Machine-learning estimates for materials that may not exist (not simulated directly)

compound  theory  interfacial energy [J/m2]
ZrGa2 on AlGaSb2(110)  ML-r2SCAN meta-GGA  0.97
nickel disilicide on InGaP2(001)  ML-r2SCAN meta-GGA  0.66
TaPd3 on β-Ga2O3(-201)  ML-r2SCAN meta-GGA  0.80
HfAl3 on ZnO(0001)  ML-r2SCAN meta-GGA  -3.88
ZrGe on N-terminated diamond(001)  ML-r2SCAN meta-GGA  1.78
Hf2Au on N-terminated diamond(001)  ML-r2SCAN meta-GGA  1.29
rhodium ditelluride on gallium arsenide (001)  ML-r2SCAN meta-GGA  0.71
trivanadium silicide on gallium nitride (000-1)  ML-r2SCAN meta-GGA  0.95
LaRh2 on c-BN(110)  ML-r2SCAN meta-GGA  3.38
Nb3Os on gallium nitride (000-1)  ML-r2SCAN meta-GGA  1.01
platinum monogermanide on cadmium sulfide (10-10)  ML-r2SCAN meta-GGA  0.94
lanthanum dihydride on SiGe(110)  ML-r2SCAN meta-GGA  -0.02